formula; space group; theory; remark; result
CdMg₂SeTe₂(100); Imm2; ML-r2SCAN+rVV10; -; surface energy 0.46 J m-2
AuSb₂/GaSb(110) Schottky contact; -; ML-r2SCAN with HSE06 band edges; this method failed a lab check; electron barrier height 0.45 eV